Machine-learning estimates, not calculations

formula & theory & remark & work of separation W_sep [J m⁻²] \\
\hline
tetragonal TiAl₃(101)/orthorhombic HfSi₂(001) junction & ML-r²SCAN+rVV10 & - & 3.05 \\
orthorhombic Ta₅B₆(010)/cubic FeRh(110) junction & ML-r²SCAN+rVV10 & - & 5.12 \\
Pm-3m SrHg(100) on R-3c AlF3(11-20) & ML-r²SCAN+rVV10 & this method failed a lab check: work of separation & 0.99 \\
cubic Li₂S(111)/SnSe(100) (Pnma) junction & ML-r²SCAN+rVV10 & - & 0.35 \\
cubic Cu₃Au(111)/γ′-Cu₃Al(100) junction & ML-r²SCAN+rVV10 & - & 3.31 \\
P-62m SrAs(10-10) on P63/mmc BaAgSb(0001) & ML-r²SCAN+rVV10 & - & 0.72 \\
tetragonal HfSiS(001)/tetragonal TiAl(001) junction & ML-r²SCAN+rVV10 & - & 2.76 \\
hexagonal AlB₂(0001)/orthorhombic BaPd(111) junction & ML-r²SCAN+rVV10 & - & 2.21 \\
I4/mcm Hf2Ge(112) on Pnnm FeSe2(010) & ML-r²SCAN+rVV10 & this method failed a lab check: work of separation & 2.39 \\
P63/mmc Zr(0001) on Fm-3m TbTe(100) & ML-r²SCAN+rVV10 & - & 1.91 \\
hcp Lu(0001)/TiSi₂(021) (Cmcm) junction & ML-r²SCAN+rVV10 & - & 3.33 \\
cubic Co₂MnGa(111)/tetragonal NbAs(001) junction & ML-r²SCAN+rVV10 & - & 4.88 \\
Fm-3m Na2S(111) on Fm-3m Na2O(110) & ML-r²SCAN+rVV10 & - & 0.67 \\
bcc V(110)/cubic Na₂S(110) junction & ML-r²SCAN+rVV10 & this method failed a lab check: work of separation & 1.32 \\
CsCl-type LiTl(110)/sillenite Bi₁₂GeO₂₀(100) junction & ML-r²SCAN+rVV10 & this method failed a lab check: work of separation & 1.24 \\
orthorhombic CaTi₂O₄(001)/orthorhombic AlGaN₂(010) [wurtzite (10-10)] junction & ML-r²SCAN+rVV10 & this method failed a lab check: work of separation & 2.56 \\
bcc Ta(110)/TaN(101̄0) (P6̄2m) junction & ML-r²SCAN+rVV10 & - & 5.37 \\
Sc(0001)/BaWO₄(101) & ML-r²SCAN+rVV10 & this method failed a lab check: a work of adhesion's change between two substrates & 1.05 \\
C15 ScNi₂(110)/orthorhombic Ag₂GeO₃(001) junction & ML-r²SCAN+rVV10 & this method failed a lab check: work of separation & 3.91 \\
P63/mmc Zr(0001) on Fm-3m Au(110) & ML-r²SCAN+rVV10 & - & 3.97 \\
tetragonal MnIr(112)/rhombohedral KYS₂(0001) junction & ML-r²SCAN+rVV10 & this method failed a lab check: work of separation & 0.51 \\
L12 CuAu₃(100)/orthorhombic Ca₂Ge(001) junction & ML-r²SCAN+rVV10 & this method failed a lab check: work of separation & 2.3 \\
R-3m Bi2Te3(0001) on C2/m NiPS3(001) & ML-r²SCAN+rVV10 & - & 0.26 \\
Au(111) on Zr-ended SrZrO3(010) (orthorhombic perovskite structure) & ML-r²SCAN+rVV10 & this method failed a lab check: a work of adhesion's change between two substrates & 0.96 \\
R-3c Zr3O(10-11) on Pbca ZnSb(100) & ML-r²SCAN+rVV10 & this method failed a lab check: work of separation & 2.51 \\
Ti(0001)/corundum-structured In₂O₃(112̄0) & ML-r²SCAN+rVV10 & this method failed a lab check: a work of adhesion's change between two substrates & 5.47 \\
fcc Ni(110)/orthorhombic HfSi(210) junction & ML-r²SCAN+rVV10 & - & 4.07 \\
rutile IrO₂(101)/tetragonal ZnSnAs₂(110) junction & ML-r²SCAN+rVV10 & this method failed a lab check: work of separation & 1.48 \\
trigonal La₂O₂S(011̄1)/trigonal Cs₂PtC₂(101̄0) junction & ML-r²SCAN+rVV10 & - & 0.26 \\
Pm-3m FeNi3(111) on Fd-3m LaPt2(111) & ML-r²SCAN+rVV10 & - & 3.15 \\
CaCu5-type YCo₅(0001)/L10 NbIr(101) junction & ML-r²SCAN+rVV10 & - & 4.64 \\
cubic TaIr₃(110)/tetragonal TaP(103) junction & ML-r²SCAN+rVV10 & - & 4.31 \\